We used a machine-learned model to estimate what the named method would give for every value below; these are not calculations or measurements. Some random noise has been added.

Question: For a single indium atom replacing Si at the interface that Si(111) forms with Lu$_{3}$Si$_{5}$ (remark: an idealized interface), what is the solute segregation energy (energy with the dopant at its preferred interface site less that with it in the semiconductor) in ML-DFT-r2SCAN? Answer: -0.8 eV.
The ML-DFT-r2SCAN value of the segregation energy (negative when the best interface site is more stable than a site inside the semiconductor) for a substitutional boron atom at the plane of contact between TiSi and SiGe(110) (remark: an idealized interface) is -1.3 eV.
Note on the boron interstitial in the interfacial region of RhGa/Si(100) (remark: an idealized interface): segregation energy per atom (most stable interface position minus a position inside the semiconductor) with ML-DFT-r2SCAN is -3.2 eV.
Going by ML-DFT-r2SCAN, the segregation energy per atom (most stable interface position minus a position inside the semiconductor) for LaCu$_{2}$ (relaxed from COD 1524225) on Si(100) with beryllium at a site normally held by Si at the interface (remark: an idealized interface) should be about -1.6 eV.
